| Formula | Symmetry | System | Method | κ<sub>L</sub> (isotopically pure) [W/(m·K)] |
|---|---|---|---|---|
| triclinic MnNiO<sub>2</sub> | P-1 | at 300 K | ML-r2SCAN+U | 12.1 |